Calculated results with some random noise added

Compound  Symmetry  Case  Functional  Remark  Result
diamond cubic silicon  Fd-3m  (C_{Si}–V_{Si}) defect complex  approximate HSE  -  ε(0/-) − Ev 0.57 eV
monoclinic ZrO2  P21/c  interstitial F next to interstitial H  approximate HSE  F_i–H_i can rearrange into a lower defect; F_i can rearrange into a lower defect  association energy (positive = bound) for Fermi level in the middle of the gap 0.55 eV
β-Ga2O3  C2/m  C on O's site next to S on O's site  approximate HSE  -  ε(2+/0) − Ev 1.88 eV
hafnon (hafnium silicate)  -  (P_{Si}–Si_{Hf}) defect complex  approximate HSE  -  Ec − ε(0/-) 2.05 eV
alpha-quartz GeO2  P3121  Si on Ge's site next to a vacancy of O  approximate HSE  Si_Ge–v_O(+2) may not be converged  association energy (positive = bound) for Fermi level at the host's own trapped hole's level 0.03 eV
wurtzite aluminum nitride  P63mc  (Be_{Al}–C_{N}) defect complex  approximate HSE  Be_Al–C_N(+6) can rearrange into a lower defect; Be_Al–C_N(+6) may not be converged; C_N(+5) may not be converged  association energy (positive = bound) for Be_{Al}^0 + C_{N}^5+ + h⁺ -> (Be_{Al}–C_{N})^6+ 4.09 eV
zinc-blende gallium antimonide  -  (Be_{Ga}–Be_{Ga}) defect complex  approximate HSE  -  association energy (positive = bound) for Be_{Ga}^- + Be_{Ga}^- -> (Be_{Ga}–Be_{Ga})^2- -0.1 eV
4H-SiC  P63mc  vanadium (V, which isn't a vacancy) on Si's site next to interstitial C  approximate HSE  -  ε(+/0) − Ev 1.22 eV
α-quartz silica  -  (Al_{Si}–As_{Si}) defect complex  approximate HSE  -  association energy (positive = bound) for neutral defects 4.69 eV
rutile titanium dioxide  P42/mnm  diffusion of interstitial iron, charge state +3, unpaired electrons: 3  approximate r²SCAN  The test that the top is a first-order saddle didn't settle; If the spin changes on the way, to 5 unpaired electrons, the barrier in r2SCAN could be as low as 0.20 eV; In HSE06 the form with 5 unpaired electrons is 0.30 eV lower, and its own barrier is 0.24 eV  migration barrier Em in the [0 0 1] direction 0.62 eV
monoclinic hafnium oxide  P21/c  (F_{O}–Ti_{Hf}) defect complex  approximate HSE  -  ε(+/0) − Ev 3.85 eV
h-BN  P63/mmc  N on B's site next to O on N's site  approximate HSE  the host may rearrange around N_B(-1)  association energy (positive = bound) for N_{B}^- + O_{N}^0 -> (N_{B}–O_{N})^- 4.17 eV
bulk 2H-molybdenum disulfide  P63/mmc  diffusion of interstitial tin, charge state +2  approximate r²SCAN  r2SCAN's barrier changed by -0.30 eV from the smaller supercell to the larger, so it may not be converged in the cell's size  E_mig within the (0 0 1) plane 1.61 eV
hexagonal lanthanum oxide  -  (Si_{La}–Y_{La}) defect complex  approximate HSE  Si_La–Y_La(-1) has rearranged away from the named sites; the host may rearrange around Si_La–Y_La(-1)  ε(+/-) − Ev 4.19 eV
Cu2O  Pn-3m  N on O's site next to Na on Cu's site  approximate HSE  -  association energy (positive = bound) for Fermi level at the valence band maximum -0.12 eV
MgO  Fm-3m  F on O's site next to a vacancy of Mg  approximate HSE  -  association energy (positive = bound) for F_{O}^+ + V_{Mg}^2- -> (F_{O}–V_{Mg})^- 1.39 eV
wurtzite gallium nitride  P63mc  (Mg_{Ga}–V_{N}) defect complex  approximate HSE  -  ε(2+/0) − Ev 0.51 eV
cubic indium phosphide  F-43m  (P_{In}–Se_{P}) defect complex  approximate HSE  -  ε(2+/+) − Ev -0.12 eV
alpha-germanium  -  (S_{Ge}–O_{i}) defect complex  approximate HSE  -  association energy (positive = bound) for neutral defects 0.58 eV
zinc telluride  F-43m  (Cl_{Te}–V_{Zn}) defect complex  approximate HSE  the host may rearrange around Cl_Te(-1)  association energy (positive = bound) for Fermi level at the conduction band minimum -0.02 eV
rhombohedral yttrium oxyfluoride  R-3m  diffusion of interstitial indium, charge state +3  approximate r²SCAN  r2SCAN's barrier changed by +0.36 eV from the smaller supercell to the larger, so it may not be converged in the cell's size; In r2SCAN the search met a form with two or more host atoms on other elements' sites, 3.2 eV under the path's top; The lowest form's or the saddle's largest moves, in the smaller cell and then in HSE06, add up to over 0.8 Å, so HSE06's value is less sure  E_mig within the (0 0 1) plane 3.15 eV
romarchite (tin monoxide)  -  (In_{Sn}–Na_{Sn}) defect complex  approximate HSE  -  association energy (positive = bound) for In_{Sn}^- + Na_{Sn}^- -> (In_{Sn}–Na_{Sn})^2- 0.04 eV
HZO  Pc  (W_{Hf}–V_{O}) defect complex, compositionally ordered alloy  approximate HSE  -  association energy (positive = bound) for W_{Hf}^0 + V_{O}^0 -> (W_{Hf}–V_{O})^0 0.83 eV
fcc rhodium  Fm-3m  diffusion of the Ga_{Rh}-V_{Rh} complex  approximate r²SCAN  -  barrier to long-range migration in three dimensions 1.61 eV
CuAu-I ordered InGaAs2  P-4m2  (Be_{Ga}–Sn_{In}) defect complex, compositionally ordered alloy  approximate HSE  Be_Ga–Sn_In(0) can rearrange into a lower defect  association energy (positive = bound) for neutral defects 0.66 eV
theta-alumina  -  (Hf_{Al}–V_{O}) defect complex  approximate HSE  -  association energy (positive = bound) for Hf_{Al}^- + V_{O}^0 -> (Hf_{Al}–V_{O})^- 1.24 eV
InGaZnO4  P2/m  vacancy of In next to interstitial H, an ordered alloy  approximate HSE  -  association energy (positive = bound) for V_{In}^3- + H_{i}^+ -> (V_{In}–H_{i})^2- 2.06 eV
fluorite-type calcium fluoride  Fm-3m  diffusion of interstitial antimony, charge state +3  approximate HSE  4 of the search's elastic bands or relaxations gave no result, which could hide a lower path; r2SCAN's barrier changed by -0.60 eV from the smaller supercell to the larger, so it may not be converged in the cell's size  barrier to long-range migration in three dimensions 1.58 eV
cubic BAs  F-43m  Si on B's site next to a vacancy of B  approximate HSE  -  ε(0/-) − Ev 1.26 eV
zinc-blende gallium arsenide  -  (In_{Ga}–Li_{i}) defect complex  approximate HSE  -  association energy (positive = bound) for neutral defects 0.03 eV
bcc tantalum  Im-3m  diffusion of the In_{Ta}-V_{Ta} complex  approximate r²SCAN  -  barrier to long-range migration in three dimensions 0.81 eV
wurtzite BeO  P63mc  Li on Be's site next to Li on Be's site  approximate HSE  -  association energy (positive = bound) for Li_{Be}^- + Li_{Be}^- -> (Li_{Be}–Li_{Be})^2- -0.66 eV